Rough figures, taken from calculations and perturbed at random

| crystal | space group | system | functional | remark | result |
|---|---|---|---|---|---|
| 4H-SiC | P63mc | Ge on Si's site next to interstitial H | approximate HSE06 | - | binding energy (positive if they attract) (Fermi level at the conduction band's bottom) -0.18 eV |
| monoclinic hafnium oxide | - | nickel hopping between interstitial positions, q=0 | approximate r2SCAN | - | migration barrier (within the (1 0 0) plane) 2.19 eV |
| monoclinic zirconia | - | cobalt hopping between interstitial positions, q=+2, unpaired electrons: 1 | approximate r2SCAN | If the spin changes on the way, to 3 unpaired electrons, the barrier in r2SCAN could be as low as 2.90 eV; If the spin changes on the way, to 3 unpaired electrons, the barrier in HSE06 could be as low as 2.59 eV | migration barrier (along [1 0 1]) 3.41 eV |